{"formula": "intermetallic Pd4RhIn", "sg": "P4/mmm", "xc": "ML-r2SCAN", "incompressibility [GPa]": 175}
{"formula": "Tl(0001) on BN(0001) (layered boron nitride structure)", "xc": "ML-r2SCAN+rVV10", "remark": "this method failed a lab check", "work of separation (WoS) [J m⁻²]": 0.34}